Machine-learning estimates, not calculations

estimated r²SCAN+rVV10 predicts that LiGa (110) on top of Li (100) has a work per unit area to separate the interface into two free surfaces of 1.21 J/m2.

estimated r²SCAN+rVV10 predicts that Al (100) on top of CoGe (001) has a work per unit area to separate the interface into two free surfaces of 3.58 J/m2.